These calculated values have been blurred a little, so none is exact

1. ferroelectric orthorhombic HfO2, Zr_Hf-O_i complex: approximate HSE06 (0/2-) thermodynamic transition level above the valence band edge 2.07 eV